Learned estimates of DFT results for materials that may not exist:

When glassy Ga-Sb-Se (34 at.% Sb and 29 at.% Se, balance Ga) is calculated with ML-r²SCAN+rVV10 (remark: a learned potential made the glass), the per-atom formation energy is -0.2 eV atom⁻¹. We ran ML-HSE06 + spin-orbit coupling on a GaAs/Hg₀.₂₅Zn₀.₄₃₇₅Cd₀.₃₁₂₅S heterostructure on Si(001) (remark: this method failed a lab check) and found that its valence band discontinuity ΔE_v (positive if higher in the first layer) is 1.2 eV.